Estimates, from a fitted model

For each compound: ML-estimated linear thermal expansion coefficient [10⁻⁶/K]; ML-estimated formation energy [eV/atom]
Ba2NbN3, 11.1 -1.2
In2 Ni1 O4, 9.0 -1.7
Cd5 F1 O12 P3 (P6₃/m), 10.6 -2.2
S1 Te1, 27.9 0.00
DySc3Sn3MoO14, 6.9 -2.9
fluorine (F), 44.1 -0.22
Y4Ge3O12, 4.9 -3.1
Ge3 Sn4, 6.7 0.03
Nb₀.₈₆₃₆V₀.₀₄₅₅B₂, 7.3 -0.73
H6 Mg1 Ti1, 15.7 -0.14
Se12 W3 Y2, 13.1 -0.75
O1 Se1 Zr2, 10.2 -2.2
magnesium hexafluorozirconate (MgZrF₆), -1.1 -4.0
Ag1 Cr1 Ge2 O6, 7.0 -1.8
Er3 N8 Ru1 Si3, 5.0 -1.4
Sm2 Sr1, 17.3 0.00
Ni13 Yb1, 12.3 -0.12
Ni2 S4 Ti1, 15.5 -0.9
Eu3Pb2, 19.9 -0.72
As1 Se1 Zr2, 10.1 -1.4
DyO2, 9.7 -3.4
Eu1 N2 Ni2, 12.6 -0.59
In0.22Au0.78, 20.2 -0.13
ZrAu2, 11.0 -0.62